These calculated values have been blurred a little, so none is exact.

As for TiW(110) [bcc (110)]/ZrB₂(101̄1), the work of separation with approximate r²SCAN+rVV10 comes out at about 4.83 J/m².
Result for P4/mmm BaNb4O6(001) on Pm-3m ZrRu(110), approximate r²SCAN+rVV10 level, work of separation: 1.21 J/m².
Checked the approximate r²SCAN+rVV10 work of separation for a film of Ni(001) on ThO₂(110) (fluorite type) (remark: this method failed a lab check: a work of adhesion's change between two substrates) and got about 0.9 J/m².
Method: approximate r²SCAN+rVV10; property: work of separation; structure: InTe(111)/AuSn₄(001); value: 0.2 J/m².
Within the approximate r²SCAN+rVV10 approximation, the work of separation for tetragonal PbTiO₃(100)/RbLuSe₂(112̄0) takes the value about 0.7 J/m².
The work of separation for AlSb(110)/Ga₂AsP(112) [zincblende (110)], according to approximate r²SCAN+rVV10, is 0.90 J/m².
For Mo(110)/V₃B₄(001), the approximate r²SCAN+rVV10 work of separation is about 4.8 J/m².
Evaluating the work of separation for Zr₃Te(110)/LaPb₃(110) with approximate r²SCAN+rVV10 gives 2.46 J/m².
